Machine-learning estimates, not calculations

Within ML-estimated r2SCAN+rVV10, Pu2C3-type Y2C3(110) on top of monoclinic ZrTe3(001) is found to have an ideal work of separation of 1.83 J m-2.
Within ML-estimated r2SCAN+rVV10, tetragonal Pt3Ge(101) on top of monoclinic Bi2O3(010) (remark: this method failed a lab check: work of separation) is found to have an ideal work of separation of 0.72 J m-2.
Within ML-estimated r2SCAN+rVV10, L12 Ni3Si(110) on top of hexagonal MoSe2(0001) (remark: this method failed a lab check: work of separation) is found to have an ideal work of separation of 1.65 J m-2.
Within ML-estimated r2SCAN+rVV10, cubic HfC(100) on top of α-CdP2(010) (remark: this method failed a lab check: work of separation) is found to have an ideal work of separation of 0.68 J m-2.
Within ML-estimated r2SCAN+rVV10, cubic LaNi2(110) on top of cubic Y2O3(110) (remark: this method failed a lab check: work of separation) is found to have an ideal work of separation of 1.75 J m-2.
Within ML-estimated r2SCAN+rVV10, R-3m Sr2NBr(10-11) on P21/c Bi2O3(010) is found to have an ideal work of separation of 0.46 J m-2.
Within ML-estimated r2SCAN+rVV10, cubic CdF2(110) on top of orthorhombic Sb2Se3(101) is found to have an ideal work of separation of 0.63 J m-2.
Within ML-estimated r2SCAN+rVV10, scheelite CaWO4(101) on top of monoclinic Sr2B2O5(100) is found to have an ideal work of separation of 1.39 J m-2.
Within ML-estimated r2SCAN+rVV10, cubic ZrRh3(100) on top of tetragonal Hf3Ge(100) is found to have an ideal work of separation of 5.29 J m-2.
trigonal MgBe2N2(0001) on top of cubic C(110) was studied in ML-estimated r2SCAN+rVV10, where its ideal work of separation equals 1.21 J m-2.
Within ML-estimated r2SCAN+rVV10, Fm-3m Mg2Si(110) on Pmn21 Ag3PS4(100) is found to have an ideal work of separation of 1.22 J m-2.
Within ML-estimated r2SCAN+rVV10, cubic AuZn(110) on top of monoclinic La2Si2O7(011) (remark: this method failed a lab check: work of separation) is found to have an ideal work of separation of 0.84 J m-2.
Within ML-estimated r2SCAN+rVV10, orthorhombic VB(010) on top of tetragonal Sr2TiO4(001) (remark: this method failed a lab check: work of separation) is found to have an ideal work of separation of 1.21 J m-2.
L12 VRh3(111) on top of 4H-CdBr2(0001) [4H polytype] was studied in ML-estimated r2SCAN+rVV10 (remark: this method failed a lab check: work of separation), where its ideal work of separation equals 0.47 J m-2.
monoclinic ZrTe3(001) on top of cubic ZrO2(110) was studied in ML-estimated r2SCAN+rVV10 (remark: this method failed a lab check: work of separation), where its ideal work of separation equals 0.45 J m-2.
Within ML-estimated r2SCAN+rVV10, P4/nmm Ta2Se(001) on P-62m Pd2Si(10-10) is found to have an ideal work of separation of 0.98 J m-2.